the β-Al0.25In0.5Ga1.25O3/β-Ga2O3 heterojunction, strained to β-Al0.75Ga1.25O3 (001) was studied in an ML model of a dielectric-dependent hybrid + SOC (remark: this method failed a lab check), where its hole barrier from β-Al0.25In0.5Ga1.25O3 into β-Ga2O3 equals 0.26 eV.
Within an ML model of a dielectric-dependent hybrid + SOC, β-Al0.5In0.5GaO3/β-Ga2O3 on β-Al0.75In0.5Ga0.75O3(010) (remark: this method failed a lab check) is found to have a hole barrier from β-Al0.5In0.5GaO3 into β-Ga2O3 of 0.15 eV.
Within an ML model of a dielectric-dependent hybrid + SOC, the Sr0.5Pb0.5Sn0.75Ti0.25O3/K0.5Ag0.5Ta0.25Nb0.75O3 heterojunction, strained to La0.5Bi0.5In0.5Lu0.5O3 (001) (remark: this method failed a lab check) is found to have a hole barrier from Sr0.5Pb0.5Sn0.75Ti0.25O3 into K0.5Ag0.5Ta0.25Nb0.75O3 of 0.16 eV.
Within an ML model of a dielectric-dependent hybrid + SOC, BaZr0.75Ti0.25O3/Ba0.5Sr0.5Zr0.75Sn0.25O3 on La0.5Bi0.5In0.5Y0.5O3(001) (remark: this method failed a lab check) is found to have a hole barrier from BaZr0.75Ti0.25O3 into Ba0.5Sr0.5Zr0.75Sn0.25O3 of 0.32 eV.